# Estimates from a network trained on simulations for known or invented materials (not first-principles results)

GaSb0.8125As0.1875/In0.8125Al0.1875As0.6875P0.3125 heterojunction, pseudomorphic on In0.4375Ga0.5625As(001) by ML-HSE06 with spin–orbit coupling (remark: this method failed a lab check) → hole barrier from the first layer into the second 0.88 eV
Ga0.5In0.5As/Mg0.5625Hg0.4375Se heterojunction, pseudomorphic on Hg0.5625Mg0.4375S(001) by ML-HSE06 with spin–orbit coupling (remark: this method failed a lab check) → hole barrier from the first layer into the second 0.86 eV
Ge/Si0.46875Ge0.40625Sn0.125 heterojunction, pseudomorphic on Si0.875Ge0.125(001) by ML-HSE06 with spin–orbit coupling (remark: this method failed a lab check) → hole barrier from the first layer into the second 0.21 eV
Ga0.9375Al0.0625N/In0.0625Al0.75Ga0.1875N heterojunction, pseudomorphic on GaN(0001) by ML-HSE06 with spin–orbit coupling (remark: this method failed a lab check) → hole barrier from the first layer into the second 0.36 eV